Machine-learning estimates, not calculations

Task: estimate the ML-HSE06 result for C replacing a Sn atom next to Zn in place of one Sn atom in rutile SnO2.
Answer: binding energy associated with C_Sn(0) + Zn_Sn(-1) → C_Sn–Zn_Sn(-1) 1.08 eV

Q: What does ML-predicted HSE06 give for a complex of I replacing an O atom and Nb substituting for La in hexagonal La2O3?
A: The stabilization energy of the pair in I_O(-1) + Nb_La(0) → I_O–Nb_La(-1) is 1.35 eV.

Task: estimate the surrogate HSE06 result for the 1NN complex of one Cl atom in an interstitial position with a single La atom replacing Sr in tetragonal SrTiO3.
Answer: pair binding energy (La_Sr(+1) + Cl_i(-1) → La_Sr–Cl_i(0)) 0.05 eV

Q: What does ML-estimated HSE06 give for Sc substituting for Zr beside N on the O site in HfZrO4 (Pc) (an ordered alloy)?
A: The binding energy for all-neutral constituents is 1.52 eV.